Approximate values from a learned model for real and hypothetical materials (not calculations).

Crystal  Symmetry  System  Method  Remark  Result
Mo2S3/c-BN (001) contact  -  -  ML-r2SCAN with HSE06 band edges  this method failed a lab check  electron barrier height 3.53 eV
orthorhombic Cu15Co6In2Y18  Immm  (010) slab  ML-r2SCAN  -  electron work function 3.25 eV
trigonal InCo8Zr3  P3m1  -  ML-r2SCAN  -  plasma frequency 2.23 eV
rhombohedral Au6Bi9Be6Mn23  R3m  (11-20) slab  ML-r2SCAN  -  electron work function 4.20 eV
triclinic NbV2AsRh4O16  P1  -  ML-r2SCAN  -  m_h* 4.6 m₀
amorphous Sb49Mg32Ti19 oxide  -  -  ML-HSE06  a learned potential made the glass  estimated band gap E_g including band-tail states 4.00 eV
K2Si  P4/nbm  -  ML-r2SCAN  -  heat of formation 0.00 eV atom⁻¹
ZnPd10AuN12  P42/mcm  -  ML-r2SCAN  -  estimated VBM–CBM gap 0.00 eV
monoclinic ZrMnO4  P2/c  -  ML-r2SCAN  without LO-TO splitting  highest phonon wavenumber at q = 0 (without LO–TO splitting) 769 1/cm
β-YF3-type YF3 (001) with a Cu3Au (111) overlayer  -  -  ML-r2SCAN+rVV10  this method failed a lab check  ideal work of separation (W_sep) 0.59 J/m²
a-Te0.59S0.41  -  -  ML-r2SCAN with HSE06's shift  a learned potential made the glass; this method failed a lab check  estimated Tauc optical gap 0.62 eV
ZrNi on Si(111)  -  -  ML-r2SCAN  -  γ_int -0.52 J/m²
rhombohedral ZnAg2AlLa  R-3m  -  ML-r2SCAN  -  plasma frequency 4.80 eV
monoclinic Ga4Fe2Sc3  C2/m  -  ML-r2SCAN  -  heat of formation -0.46 eV atom⁻¹
orthorhombic CuZnAl4Si2N8  Pnma  (101) slab  an ML model of the study of adsorption in HSE06 (starting from r2SCAN's structures)  -  ΔE_S* (HSE06) -0.96 eV
orthorhombic Zn2Nb2Ta3N3O10  Cmc2_1  -  ML-r2SCAN  -  low-frequency dielectric constant 28.6